Product: I6N6
ML-estimated T_m: 384 kelvin